amorphous Ge19Te56Se25
functional: ML-r2SCAN+rVV10
remark: a learned potential made the glass
volumetric mass density: 5.1 g/cc

Li$_3$Y$_2$SbC$_{21}$ (Amm2)
functional: ML-DFT (r2SCAN)
shear modulus G: 84 GPa

CsHfIrS3 (P4/mmm)
functional: ML-r2SCAN+rVV10
estimated VBM–CBM gap: 0.0 eV

LiSmSe2 (No. 141)
functional: ML-hybrid DFT (HSE06)
remark: 4f levels left out
estimated VBM–CBM gap: 2.2 eV

TlSnSe$_3$ (P-1), Tl$_{Sn}$ center, under the most favorable growth conditions for the defect
functional: ML-r2SCAN+rVV10 with HSE06 band edges
remark: further charges may be stable
formation energy (E$_F$ = E$_g$/2): 0.6 eV

Cd$_2$TeMoS$_6$ (P2$_1$/c)
functional: ML-r2SCAN+U
incompressibility: 37 GPa

BiGa$_{0.75}$Sc$_{0.25}$O$_3$–CaSnO$_3$ heterointerface on Ba$_{0.5}$Pb$_{0.5}$TiO$_3$(001)
functional: an ML model of a dielectric-dependent hybrid + spin-orbit coupling
remark: this method failed a lab check
valence-band edge of the first layer above that of the second layer: 1.6 eV

Ag$_{16}$Hg$_8$HfSn$_7$Se$_8$S$_{24}$ (Cm)
functional: ML-r2SCAN+rVV10
shear modulus G: 12 GPa

In(101)/single-layer PbI$_2$ contact
functional: ML-r2SCAN+rVV10
ideal work of separation (unrelaxed): 0.3 J/m²

YH$_2$/AlSb(001) interface
functional: ML-DFT (r2SCAN)
interfacial energy: 0.1 J/m²

KTbS$_2$ (R-3m), Rh$_{K}$ center, under the most favorable growth conditions for the defect
functional: ML-r2SCAN+rVV10 with HSE06 band edges
remark: further charges may be stable
formation energy (E$_F$ = E$_g$/2): 1.5 eV

amorphous SiO$_2$-ZrO$_2$-MgO (25 mol% ZrO$_2$ and 19 mol% MgO, balance SiO$_2$)
functional: ML-r2SCAN+rVV10
remark: a learned potential made the glass
formation energy per atom: -3.1 eV per atom

amorphous Nb$_2$O$_5$-ZrO$_2$-TiO$_2$ (29.2 mol% ZrO$_2$ and 16.9 mol% TiO$_2$, balance Nb$_2$O$_5$)
functional: ML-r2SCAN+rVV10
remark: a learned potential made the glass
tensile modulus: 82 GPa

amorphous In$_2$O$_3$-Sc$_2$O$_3$-SnO$_2$ (26.8 mol% Sc$_2$O$_3$ and 21.4 mol% SnO$_2$, balance In$_2$O$_3$)
functional: ML-r2SCAN+rVV10
remark: a learned potential made the glass
formation energy per atom: -2.4 eV per atom

orthorhombic AgInS$_2$, V$_{Ag}$ center
functional: ML-r2SCAN with HSE06 band edges
remark: further charges may be stable
acceptor ionization energy (0/−1): 0.1 eV

CaZnBi$_2$ClO$_4$F (Pmmn)
functional: ML-DFT (r2SCAN)
conduction-band effective mass: 0.4 m_0

Bi$_2$Mo$_3$O$_{12}$ (C2/c)
functional: ML-DFT (r2SCAN)
conduction-band effective mass: 2.6 m_0

MgBe$_4$TeSe$_4$ (P2$_1$)
functional: ML-r2SCAN+rVV10
incompressibility: 69 GPa

AlAs–In$_{0.5}$Al$_{0.5}$As$_{0.375}$P$_{0.625}$ heterointerface on GaAs(001)
functional: ML-HSE06 + spin-orbit coupling
remark: this method failed a lab check
valence-band edge of the first layer above that of the second layer: -0.1 eV

Sr$_2$Pt$_5$Al$_3$ (Ibam)
functional: ML-DFT (r2SCAN)
formation energy per atom: -1.0 eV per atom

In$_{0.0625}$Al$_{0.9375}$As$_{0.4375}$P$_{0.5625}$–InAlP (In fraction 0.875) heterointerface on GaP$_{0.3125}$Sb$_{0.6875}$(001)
functional: ML-HSE06 + spin-orbit coupling
remark: this method failed a lab check
conduction-band edge of the second layer above that of the first layer: 0.0 eV

Sc9Sb2P2S2 (P3)
functional: ML-DFT (r2SCAN)
incompressibility: 88 GPa

Ca2TaWO6 (P21/c), (11-3) surface
functional: ML-DFT (r2SCAN)
surface energy γ: 1.5 J/m²

Li$_2$Pb(OH)$_6$ (P2$_1$/c)
functional: ML-DFT (r2SCAN)
electronic dielectric constant: 3.0

Ba$_2$MgIrO$_6$ (P6$_3$mc)
functional: ML-hybrid DFT (HSE06)
estimated VBM–CBM gap: 1.9 eV

Mo$_3$Nb$_2$N$_4$ (C2/m)
functional: ML-DFT (r2SCAN)
remark: without LO-TO splitting
highest phonon wavenumber at q = 0 (without LO–TO splitting): 618 cm-1

Nd$_2$Rh$_3$Ge$_5$ (Ibam)
functional: ML-DFT (r2SCAN)
remark: 4f levels left out
estimated VBM–CBM gap: 0.0 eV

K$_{0.5}$Ag$_{0.5}$TaO$_3$–Ba$_{0.5}$Pb$_{0.5}$SnO$_3$ heterointerface on PbTiO$_3$(001)
functional: an ML model of a dielectric-dependent hybrid + spin-orbit coupling
remark: this method failed a lab check
conduction-band edge of the second layer above that of the first layer: -0.4 eV

C$_7$H$_{10}$Mg$_3$FNO$_{12}$P$_3$ (P-1), V$_{H}$ center
functional: ML-r2SCAN+rVV10 with HSE06 band edges
remark: further charges may be stable
acceptor ionization energy (0/−1): 3.9 eV

La3GaC (Pm-3m), neutral Ga vacancy, Ga-rich
functional: ML-r2SCAN+rVV10
defect formation enthalpy ΔH$_f$: 2.1 eV

Al$_6$P$_3$Pt$_{13}$ (Pm)
functional: ML-DFT (r2SCAN)
incompressibility: 192 GPa

InP–In$_{0.4375}$Al$_{0.4375}$Ga$_{0.125}$As$_{0.3125}$P$_{0.6875}$ heterointerface on In$_{0.8125}$Al$_{0.1875}$P(001)
functional: ML-HSE06 + spin-orbit coupling
remark: this method failed a lab check
valence-band edge of the first layer above that of the second layer: 0.0 eV